Output of a DFT surrogate for real and hypothetical materials (not simulated directly)

- Y2ZnTiO6 [P21/c]: ML-r2SCAN shifted to the HSE06 gap index of refraction n for 589 nm light 2.15
- LaYGa2O6 [P31m]: ML-r2SCAN shifted to the HSE06 gap index of refraction n for 589 nm light 2.02
- triclinic C₄H₈N₁₆O₂ [P1̄, triclinic]: ML-r2SCAN+rVV10 shifted to the HSE06 gap index of refraction n for 589 nm light 1.85
- tetragonal Mn₂TeO₆ [P4̄2₁c, tetragonal]: ML-r2SCAN+U shifted to the HSE06 gap index of refraction n for 589 nm light 2.61
- hexagonal NaMg₂RuH₇ [P6₃/mmc, hexagonal]: ML-r2SCAN shifted to the HSE06 gap index of refraction n for 589 nm light 1.94
- rhombohedral Na₄ScCr₃S₈ [R3̄m, rhombohedral]: ML-r2SCAN+rVV10 shifted to the HSE06 gap index of refraction n for 589 nm light 2.73
- monoclinic Ba₂PdPuO₆ [C2/m, monoclinic]: ML-r2SCAN shifted to the HSE06 gap index of refraction n for 589 nm light 3.19
- trigonal LiAlVF₆ [P3̄1c, trigonal]: ML-r2SCAN+U shifted to the HSE06 gap index of refraction n for 589 nm light 1.45